Estimated by a model fitted to DFT

formula  method  remark  result
orthorhombic IrGe(001) on a bct In(101) substrate  estimated r2SCAN+rVV10  -  work of interfacial separation 1.87 J m-2
cubic Laves phase YRh2(111) on a body-centered cubic Ra(110) substrate  estimated r2SCAN+rVV10  -  work of interfacial separation 1.7 J m-2
hexagonal Y5Ge3(0001) on a cubic Laves phase YNi2(111) substrate  estimated r2SCAN+rVV10  -  work of interfacial separation 3.26 J m-2
cubic Li2Te(111) on a cubic SrTiO3(110) substrate  estimated r2SCAN+rVV10  -  work of interfacial separation 0.65 J m-2
cubic TmMg(100) on a cubic La(111) substrate  estimated r2SCAN+rVV10  -  work of interfacial separation 1.96 J m-2
cubic Mo3Si(100) on a face-centered cubic Ni(110) substrate  estimated r2SCAN+rVV10  -  work of interfacial separation 4.87 J m-2
orthorhombic Ag3AsS4(010) on a wurtzite-stannite Cu2HgSiS4(010) substrate  estimated r2SCAN+rVV10  -  work of interfacial separation 0.71 J m-2
Fe2P-type Pd2Si(11-21) on an orthorhombic BiNbO4(010) substrate  estimated r2SCAN+rVV10  this method failed a lab check: work of separation  work of interfacial separation 0.92 J m-2
orthorhombic Cs2P3(001) on a tetragonal TeO2(100) substrate  estimated r2SCAN+rVV10  -  work of interfacial separation 0.57 J m-2
MoSi2-type OsAl2(101) on a rhombohedral B6As(10-11) substrate  estimated r2SCAN+rVV10  -  work of interfacial separation 3.43 J m-2
B2 NdZn(100) on a B32 LiGa(111) substrate  estimated r2SCAN+rVV10  -  work of interfacial separation 1.76 J m-2
hexagonal Mg(10-10) on a hexagonal Zr5Si3(0001) substrate  estimated r2SCAN+rVV10  -  work of interfacial separation 2.04 J m-2
F-43m AlSb(110) on Fm-3m HfO2(110)  estimated r2SCAN+rVV10  -  work of interfacial separation 1.32 J m-2
L12 Ni3Si(111) on a rhombohedral CaPtF6(01-12) substrate  estimated r2SCAN+rVV10  this method failed a lab check: work of separation  work of interfacial separation 0.84 J m-2
Im-3m Na(110) on Im-3m Ir3Ge7(100)  estimated r2SCAN+rVV10  -  work of interfacial separation 1.45 J m-2
Pm-3m YAg(110) on P4/nmm WO3(001)  estimated r2SCAN+rVV10  this method failed a lab check: work of separation  work of interfacial separation 2.62 J m-2
tetragonal Ba2Nb5O9(001) on a hexagonal Pt2B(10-10) substrate  estimated r2SCAN+rVV10  -  work of interfacial separation 1.89 J m-2
L21 Co2MnGe(100) on a tetragonal LaOBr(001) substrate  estimated r2SCAN+rVV10  this method failed a lab check: work of separation  work of interfacial separation 0.78 J m-2
Fm-3m Co(110) on F-43m ZnSe(110)  estimated r2SCAN+rVV10  this method failed a lab check: work of separation  work of interfacial separation 1.59 J m-2
P4/nmm LaCuOS(001) on R-3m YOF(01-12)  estimated r2SCAN+rVV10  -  work of interfacial separation 0.78 J m-2
P-6m2 WC(11-20) on Cmcm CrB(010)  estimated r2SCAN+rVV10  -  work of interfacial separation 5.86 J m-2
hexagonal Ti(10-11) on a cubic TiRu(100) substrate  estimated r2SCAN+rVV10  -  work of interfacial separation 5.76 J m-2
Na(110)/HfO2(001) (baddeleyite structure) interface  estimated r2SCAN+rVV10  this method failed a lab check: a work of adhesion's change between two substrates  work of separation (WoS) 0.92 J m-2
hexagonal Ti(0001) on a cubic K2O(111) substrate  estimated r2SCAN+rVV10  this method failed a lab check: work of separation  work of interfacial separation 0.55 J m-2
tetragonal Sn(101) on a cubic BeS(111)B substrate  estimated r2SCAN+rVV10  this method failed a lab check: work of separation  work of interfacial separation 0.83 J m-2
CsCl-type HoMg(110) on an orthorhombic Sr3P4(010) substrate  estimated r2SCAN+rVV10  this method failed a lab check: work of separation  work of interfacial separation 1.5 J m-2
cubic Nb3Sn(110) on a cubic AuZn(110) substrate  estimated r2SCAN+rVV10  -  work of interfacial separation 3.92 J m-2
Pm-3m PrB6(111) on P63/mmc Mo2GaC(0001)  estimated r2SCAN+rVV10  -  work of interfacial separation 4.01 J m-2
orthorhombic V3B4(001) on a tetragonal MnIr(110) substrate  estimated r2SCAN+rVV10  -  work of interfacial separation 4.85 J m-2
cubic HoTl(110) on a tetragonal AgAlS2(101) substrate  estimated r2SCAN+rVV10  this method failed a lab check: work of separation  work of interfacial separation 1.65 J m-2
tetragonal NbPd3(112) on a rhombohedral RbErS2(10-14) substrate  estimated r2SCAN+rVV10  this method failed a lab check: work of separation  work of interfacial separation 1.24 J m-2
hexagonal ScB2(10-11) on a cubic BaSnO3(100) substrate  estimated r2SCAN+rVV10  this method failed a lab check: work of separation  work of interfacial separation 2.56 J m-2